Machine-learned estimates follow: all values approximate what the named method would give, and none is a calculation or measurement. Some random noise has been added.

The ML-HSE06 value of the binding energy (energy released when two neutral defects form a neutral pair) for one Si atom in place of a host Se atom paired with the Au_Mo substitutional defect at nearest-neighbour distance in monolayer MoSe2 is 1.9 eV.
The ML-HSE06 value of the association energy (energy released on pairing, with all species neutral) for ZnS with Ni substituting for Zn sitting right next to Bi substituting for Zn is 1.6 eV.
If ML-HSE06 is used for the nearest-neighbour pair of one Hf atom in place of a host Mg atom and interstitial Pt in MgO (Fm-3m) (remark: all defects neutral), the resulting pairwise binding energy is about 2.2 eV.
For the defect-defect binding energy for a vacancy on the W sublattice in the first coordination shell of Sc at a site normally held by W in bulk 2H-WS2 (remark: all defects neutral), the ML-HSE06 value is -0.1 eV.
When the Zr_i defect and the Te monovacancy in adjacent positions in the zinc-blende CdTe lattice is treated with ML-HSE06, the pair binding energy (neutral charge states, negative if unbound) is 1.9 eV.
For P occupying one O site next to a single Na interstitial in Cu2O, the ML-HSE06 binding energy (cost of moving the two defects far apart, all species neutral) is 1.34 eV.
For reference, the ML-HSE06 binding energy (neutral pair relative to its separate neutral parts, positive if bound) for one Mn atom in an interstitial position captured by a vacant C site in 3C-SiC is 3.9 eV.
The pair binding strength (energy by which the neutral pair lies below its separate neutral constituents) that ML-HSE06 assigns to the Mo interstitial and substitutional In on the Zn site on neighbouring sites in zinc-blende ZnTe is 0.2 eV.
Estimated neutral-pair binding energy (positive when the pair is more stable than its separate neutral parts) for substitutional Fe on the Mo site immediately neighbouring the Se vacancy in monolayer MoSe2 (ML-HSE06): about 2.0 eV.
The ML-HSE06 data give the pair stabilization energy (energy saved by combining two neutral defects into a neutral complex) for Fe at an interstitial site in the first coordination shell of an extra Pt atom between lattice sites in θ-Al2O3 as 2.0 eV.
